Task: estimate the ML-r2SCAN result for Ti3Pd/a-HfSiO4 (remark: a learned potential made the glass; this method failed a lab check).
Answer: gate electrode EWF 3.98 eV

Task: estimate the ML-r2SCAN result for Mg3Hf/a-Al2O3 (remark: a learned potential made the glass; this method failed a lab check).
Answer: gate electrode EWF 3.38 eV